1. trigonal Ag2Zn2O5 [P-3m1, trigonal], neutral oxygen-site vacancy, in the oxygen-rich limit: ML-DFT (r2SCAN) ΔEf 0.43 eV
2. HGaGe2O6 [C2/c], neutral O vacancy, O-rich: ML-hybrid DFT (HSE06) ΔEf 2.99 eV
3. orthorhombic Cu2Pd7Au3 [Fmmm, orthorhombic], neutral palladium-site vacancy, in the palladium-rich limit: ML-DFT (r2SCAN) ΔEf 0.87 eV
4. tetragonal LiNiAl2 [P4/mmm, tetragonal], neutral aluminum-site vacancy, in the aluminum-rich limit: ML-DFT (LDA) ΔEf 2.05 eV